Values estimated by a neural network (not simulated directly):

When BL Sn2Fe2S5 is calculated with ML-r2SCAN+rVV10 (remark: this method failed a lab check), the work of separation is 0.349 J/m². We ran ML-HSE06 hybrid DFT on a N_i center in ordered Ga0.2Al0.8N (No. 156) (remark: further charges may be stable) and found that its transition level above valence band (0/-1) is 2.65 eV. We ran ML-r2SCAN with hybrid band edges on Si0.8Al0.2O0.76N0.76 in contact with InP (remark: a learned potential made the glass; this method failed a lab check) and found that its electron barrier is 3.40 eV. We ran ML-r2SCAN+rVV10 on C2H10MgN8O4 (P21/c) and found that its mean electron mass is 7.5 electron masses. We ran ML-r2SCAN with HSE06 band edges on a P_Ge center in Al2 Ba1 Ge2 O8 (No. 15) (remark: further charges may be stable) and found that its transition level above valence band (0/-1) is 5.18 eV. We ran ML-r2SCAN meta-GGA on the calcium hafnium tin oxide Ca4HfSn3O12 (No. 161) and found that its predicted band gap is 3.85 eV. We ran ML-r2SCAN+rVV10 on the MnO(100) (Fm-3m)/La2Hf2O7(110) (Fd-3m) interface (remark: this method failed a lab check) and found that its work of separation is 0.90 J/m². When Ge1 N1 S1 (No. 12) is calculated with ML-r2SCAN+rVV10, the predicted band gap is 1.63 eV.